Learned estimates of DFT results for known or invented materials (not simulated directly):

Ti5As2Te (Pbam) by ML-r²SCAN -> maximum plasma energy ħω_p 2.40 eV
Pt1 Sr2 (C2/m) by ML-r²SCAN -> maximum plasma energy ħω_p 2.78 eV